Estimates for ideal, clean interfaces

Q: What does estimated r2SCAN+rVV10 give for a Li3PO4(101)/InGaO3(11-20) stack?
A: The ideal work of separation is 1.1 J m⁻².

Q: What does estimated r2SCAN+rVV10 give for an AgAlSe2(101)/AlSb(100) stack?
A: The ideal work of separation is 1 J m⁻².

Q: What does estimated r2SCAN+rVV10 give for Fm-3m YB12(110) on I4/mcm Fe2B(001)?
A: The ideal work of separation is 4.8 J m⁻².

Task: estimate the estimated r2SCAN+rVV10 result for a Na2Se(110)/CaBr2(110) stack.
Answer: ideal work of separation 0.4 J m⁻²

Q: What does estimated r2SCAN+rVV10 give for a CaWO4(112)/CaCN2(11-20) stack?
A: The ideal work of separation is 0.8 J m⁻².

Task: estimate the estimated r2SCAN+rVV10 result for Im-3m Na(110) on Pnma ThSe2(100) (remark: this method failed a lab check: work of separation).
Answer: ideal work of separation 0.9 J m⁻²

Task: estimate the estimated r2SCAN+rVV10 result for Pm-3m NbRh3(110) on F-43m AgI(100) (remark: this method failed a lab check: work of separation).
Answer: ideal work of separation 1.7 J m⁻²

Q: What does estimated r2SCAN+rVV10 give for Mg(0001) on VC(001) (rock salt structure) (remark: this method has passed no lab check, and failed one on pairs that react)?
A: The ideal work of separation is 1.9 J m⁻².

Task: estimate the estimated r2SCAN+rVV10 result for an Ir4Si5(100)/cubic GeTe(111) stack (remark: this method failed a lab check: work of separation).
Answer: ideal work of separation 1.2 J m⁻²

Q: What does estimated r2SCAN+rVV10 give for a TaIrTe4(001)/NbAs2(001) stack?
A: The ideal work of separation is 1.2 J m⁻².

Q: What does estimated r2SCAN+rVV10 give for a Ni2In3(01-11)/Ta4N5(001) stack?
A: The ideal work of separation is 2 J m⁻².

Q: What does estimated r2SCAN+rVV10 give for a CoSi(100)/YGe(001) stack?
A: The ideal work of separation is 2.3 J m⁻².